Estimated by a model fitted to DFT

{"compound": "interface between Rh(111) and bismite-structured Bi2O3(−101)", "method": "estimated r2SCAN+rVV10", "remark": "this method failed a lab check: a work of adhesion's change between two substrates", "work of separation W_sep [J m-2]": 1.2}
{"compound": "orthorhombic Ba3GeO(010) with a cubic K3AuO(110) overlayer", "method": "estimated r2SCAN+rVV10", "work of separation W_sep [J m-2]": 1.2}